formula; space group; theory; high-frequency polarizability α_∞ [Å³ per formula unit]
ScCr(BO₃)₂; R-3, rhombohedral; ML-HSE06 hybrid DFT; 11
barium magnesium nickel hydride Ba₄Mg₅Ni₂H₁₈; C2/m, monoclinic; ML-HSE06 hybrid DFT; 46
copper scandium tungsten oxide CuScWO₄; Cmcm, orthorhombic; ML-r2SCAN meta-GGA; 13
calcium silver telluride CaAg₂Te₂; Pmc2₁, orthorhombic; ML-HSE06 hybrid DFT; 23
scandium hafnium oxide Sc₂HfO₅; C2/c, monoclinic; ML-r2SCAN meta-GGA; 12
SnSiF₆; Fm-3m, cubic; ML-HSE06 hybrid DFT; 9
strontium lanthanum nickel telluride SrLa₂NiTe₅; Pnma, orthorhombic; ML-r2SCAN meta-GGA; 52
SrBeSi₃Sn₂O₁₁; P-1, triclinic; ML-HSE06 hybrid DFT; 23
Rb2Sb3S4; Fmmm; ML-HSE06 hybrid DFT; 46
Sr₁₁MnAs₅P₃; P3, trigonal; ML-r2SCAN and r2SCAN+rVV10; 85
magnesium aluminum oxide Mg₃Al₂O₆; R-3m, rhombohedral; ML-r2SCAN and HSE06; 10
Mg₄Te₃S; Pmn2₁, orthorhombic; ML-r2SCAN and r2SCAN+rVV10; 32